Task: estimate the ML-r2SCAN with HSE06 band edges result for interstitial Li in Li2TlAlO4 (I-42m) (in the growth that favours it most) (remark: further charges may be stable).
Answer: formation energy with Fermi level in mid gap 0.32 eV

Task: estimate the ML-r2SCAN+rVV10 with HSE06 band edges result for P-site O in HgIn4P4S (R3m, rhombohedral) (in the growth that favours it most) (remark: further charges may be stable).
Answer: formation energy with Fermi level in mid gap 1.63 eV

Q: What does ML-r2SCAN+rVV10 with HSE06 band edges give for an O monovacancy in SnAsO3F (P2_1/c, monoclinic) (in the growth that favours it most) (remark: further charges may be stable)?
A: The formation energy with Fermi level in mid gap is 0.93 eV.

Q: What does ML-r2SCAN with HSE06 band edges give for N-site Sb in anti-bixbyite trimagnesium dinitride (in the growth that favours it most) (remark: further charges may be stable)?
A: The formation energy with Fermi level in mid gap is 3.43 eV.

Task: estimate the ML model of the study of a defect (r2SCAN+rVV10, against HSE06's band edges) result for the As self-interstitial in CaAs2O6 (Pnma, orthorhombic) (remark: further charges may be stable).
Answer: defect's formation energy in mid-gap, under the growth that favours it 3.66 eV

Q: What does ML-r2SCAN+rVV10 with HSE06 band edges give for S-site N in Nb2PS10 (P2_12_12, orthorhombic) (in the growth that favours it most) (remark: further charges may be stable)?
A: The formation energy with Fermi level in mid gap is 1.79 eV.

Task: estimate the ML model of the study of a defect (r2SCAN, against HSE06's band edges) result for Cu-site Cr in Cu6Zn3Sn3Se4S8 (Cm, monoclinic) (remark: further charges may be stable).
Answer: defect's formation energy in mid-gap, under the growth that favours it 1.55 eV

Q: What does an ML model of the study of a defect (r2SCAN+rVV10, against HSE06's band edges) give for Sc-site Mg in Sc2GeSe4 (Fd-3m, cubic) (remark: further charges may be stable)?
A: The defect's formation energy in mid-gap, under the growth that favours it is -0.32 eV.

Q: What does ML-r2SCAN with HSE06 band edges give for a Pt monovacancy in NiPt2S4 (P-1, triclinic) (in the growth that favours it most) (remark: further charges may be stable)?
A: The formation energy with Fermi level in mid gap is 1.32 eV.

Task: estimate the ML-r2SCAN+rVV10 with HSE06 band edges result for a W monovacancy in W2SeO3 (Pm, monoclinic) (in the growth that favours it most) (remark: further charges may be stable).
Answer: formation energy with Fermi level in mid gap 3.78 eV

Task: estimate the ML-r2SCAN+rVV10 with HSE06 band edges result for N on S's site in Ca3Y3AgS8 (R-3m) (in the growth that favours it most) (remark: further charges may be stable).
Answer: formation energy with Fermi level in mid gap 2.94 eV

Q: What does an ML model of the study of a defect (r2SCAN, against HSE06's band edges) give for interstitial O in KLu3Cu3SnBi5 (I-43d) (remark: further charges may be stable)?
A: The defect's formation energy in mid-gap, under the growth that favours it is 2.35 eV.

Q: What does ML-r2SCAN with HSE06 band edges give for O on P's site in Ca3Ge2P4 (P21/c) (in the growth that favours it most) (remark: further charges may be stable)?
A: The formation energy with Fermi level in mid gap is 1.69 eV.

Task: estimate the ML model of the study of a defect (r2SCAN, against HSE06's band edges) result for Ge-site Rh in chalcopyrite magnesium germanium diphosphide (remark: further charges may be stable).
Answer: defect's formation energy in mid-gap, under the growth that favours it 3.02 eV

Q: What does an ML model of the study of a defect (r2SCAN+rVV10, against HSE06's band edges) give for a H interstitial in PbSnTe2 (P4/mmm, tetragonal) (remark: further charges may be stable)?
A: The defect's formation energy in mid-gap, under the growth that favours it is 1.61 eV.

Q: What does an ML model of the study of a defect (r2SCAN, against HSE06's band edges) give for Ge-site Sb in SnGeO4 (Cmmm, orthorhombic) (remark: further charges may be stable)?
A: The defect's formation energy in mid-gap, under the growth that favours it is -1.29 eV.

Q: What does ML-r2SCAN with HSE06 band edges give for the Ca self-interstitial in CaZnGe3O8 (I-4m2, tetragonal) (in the growth that favours it most) (remark: further charges may be stable)?
A: The formation energy with Fermi level in mid gap is 0.16 eV.

Q: What does ML-r2SCAN with HSE06 band edges give for Mo on Cd's site in Cd6Mo4S9O9 (R-3m) (in the growth that favours it most) (remark: further charges may be stable)?
A: The formation energy with Fermi level in mid gap is 2.41 eV.

Q: What does ML-r2SCAN+rVV10 with HSE06 band edges give for Tm on Th's site in ThNBr (P4/nmm) (in the growth that favours it most) (remark: further charges may be stable)?
A: The formation energy with Fermi level in mid gap is 0.53 eV.

Task: estimate the ML-r2SCAN with HSE06 band edges result for As-site O in Ga4AsP3 (P-43m, cubic) (in the growth that favours it most) (remark: further charges may be stable).
Answer: formation energy with Fermi level in mid gap 2.29 eV

Q: What does ML-r2SCAN+rVV10 with HSE06 band edges give for S-site Br in Cd5TeS4 (I-4m2, tetragonal) (in the growth that favours it most) (remark: further charges may be stable)?
A: The formation energy with Fermi level in mid gap is -0.06 eV.

Q: What does ML-r2SCAN with HSE06 band edges give for O-site N in Sr3WO6 (tristrontium tungstate) (R-3, rhombohedral) (in the growth that favours it most) (remark: further charges may be stable)?
A: The formation energy with Fermi level in mid gap is 2.00 eV.

Q: What does ML-r2SCAN with HSE06 band edges give for a Se monovacancy in LiCrSiSbSe3 (P2_1, monoclinic) (in the growth that favours it most) (remark: further charges may be stable)?
A: The formation energy with Fermi level in mid gap is 1.78 eV.

Q: What does ML-r2SCAN with HSE06 band edges give for Ba vacancy in BaSnSe2O7 (Ama2) (in the growth that favours it most) (remark: further charges may be stable)?
A: The formation energy with Fermi level in mid gap is 1.84 eV.